Surrogate-model predictions

ML-r2SCAN+rVV10 gives monoclinic SrNb₂O₆(011) covered by M'-GdTaO₄(111̄) an ideal work of separation of 0.94 J/m2.

ML-r2SCAN+rVV10 gives orthorhombic SrCaGe(001) covered by hexagonal BeO(101̄0) an ideal work of separation of 0.9 J/m2.

ML-r2SCAN+rVV10 gives orthorhombic BaSi₂O₅(100) covered by hexagonal Li₃As(101̄0) an ideal work of separation of 0.71 J/m2.

ML-r2SCAN+rVV10 gives tetragonal FePt(001) covered by L21 Co₂FeAl(111) an ideal work of separation of 4.96 J/m2.

ML-r2SCAN+rVV10 gives cubic YMg(110) covered by orthorhombic ScGe₂(021) an ideal work of separation of 2.81 J/m2.

ML-r2SCAN+rVV10 gives tetragonal ZrO₂(001) covered by fcc Pd(100) (remark: this method failed a lab check: work of separation) an ideal work of separation of 1.34 J/m2.

ML-r2SCAN+rVV10 predicts that rock-salt NaI(100) covered by vacancy-ordered double perovskite Cs₂ZrCl₆(100) has an ideal work of separation of 0.14 J/m2.

ML-r2SCAN+rVV10 gives cubic KZnF₃(110) covered by rhombohedral CuRhO₂(011̄2) an ideal work of separation of 1.19 J/m2.

ML-r2SCAN+rVV10 predicts that Immm V3B4(112) on I4/mmm Ba2ZrO4(001) (remark: this method failed a lab check: work of separation) has an ideal work of separation of 1.04 J/m2.

ML-r2SCAN+rVV10 gives orthorhombic perovskite NaMgF₃(101) covered by tetragonal NbP(001) (remark: this method failed a lab check: work of separation) an ideal work of separation of 0.89 J/m2.

ML-r2SCAN+rVV10 gives cubic Li₂S(111) covered by monoclinic CuAl(001) (remark: this method failed a lab check: work of separation) an ideal work of separation of 0.9 J/m2.

ML-r2SCAN+rVV10 gives Pm-3m ScPt(110) on R-3m Ti5Al2C3(0001) an ideal work of separation of 3.44 J/m2.

ML-r2SCAN+rVV10 gives cubic ZrN(100) covered by AuCu3-type TmIn₃(110) an ideal work of separation of 1.55 J/m2.

ML-r2SCAN+rVV10 gives cubic TiRu(110) covered by tetragonal Sn(100) an ideal work of separation of 2.96 J/m2.

ML-r2SCAN+rVV10 predicts that Fm-3m Ir(110) on Pm-3m CsPbF3(110) (remark: this method failed a lab check: work of separation) has an ideal work of separation of 1.16 J/m2.

ML-r2SCAN+rVV10 predicts that Cmcm YGe(001) on Fm-3m PbS(100) (remark: this method failed a lab check: work of separation) has an ideal work of separation of 1.2 J/m2.

ML-r2SCAN+rVV10 gives cubic CuCl(110) covered by fluorite-type NiSi₂(110) (remark: this method failed a lab check: work of separation) an ideal work of separation of 1.06 J/m2.

ML-r2SCAN+rVV10 predicts that wurtz-stannite Cu₂HgSiS₄(110) covered by γ-Li₃PO₄(100) has an ideal work of separation of 0.3 J/m2.

ML-r2SCAN+rVV10 gives spinel ZnAl₂S₄(110) covered by orthorhombic Sr₂SnS₄(010) an ideal work of separation of 0.79 J/m2.

ML-r2SCAN+rVV10 predicts that rhombohedral RbHoSe₂(101̄4) covered by cubic PbTe(111) has an ideal work of separation of 0.43 J/m2.

ML-r2SCAN+rVV10 gives tetragonal LaOF(001) covered by cubic GeTe(110) an ideal work of separation of 0.44 J/m2.

ML-r2SCAN+rVV10 gives Ir(001) on C-ended W2C(110) (ζ-Fe2N structure) (remark: this method has passed no lab check, and failed one on pairs that react) an ideal work of separation of 4.47 J/m2.

ML-r2SCAN+rVV10 gives rhombohedral PdCoO₂(0001) covered by orthorhombic PtGe(011) an ideal work of separation of 3.62 J/m2.

ML-r2SCAN+rVV10 gives I41/amd TiO2(112) on Pca21 CoAsS(010) an ideal work of separation of 0.97 J/m2.

ML-r2SCAN+rVV10 predicts that Na(110) bonded to Sn-terminated Ti₂SnC(0001) (211 MAX structure) (remark: this method has passed no lab check, and failed one on pairs that react) has an ideal work of separation of 1.4 J/m2.

ML-r2SCAN+rVV10 gives hexagonal Ta₃AlC₂(0001) covered by rhombohedral PdCoO₂(011̄2) an ideal work of separation of 3.94 J/m2.

ML-r2SCAN+rVV10 predicts that Im-3m Nb(110) on P-3m1 ThCu2P2(0001) (remark: this method failed a lab check: work of separation) has an ideal work of separation of 2.98 J/m2.

ML-r2SCAN+rVV10 gives tetragonal Cu₂ZnSnSe₄(100) covered by tetragonal BaWO₄(001) an ideal work of separation of 0.31 J/m2.

ML-r2SCAN+rVV10 gives P63/mmc Ru(0001) on P4/nmm PaAs2(001) an ideal work of separation of 3.29 J/m2.

ML-r2SCAN+rVV10 predicts that trigonal CaI₂(0001) covered by cubic YPd₃(111) (remark: this method failed a lab check: work of separation) has an ideal work of separation of 0.49 J/m2.

ML-r2SCAN+rVV10 gives tetragonal WSi₂(001) covered by fcc Rh(100) an ideal work of separation of 5.53 J/m2.

ML-r2SCAN+rVV10 gives C15 YNi₂(111) covered by hexagonal Sr(0001) an ideal work of separation of 1.61 J/m2.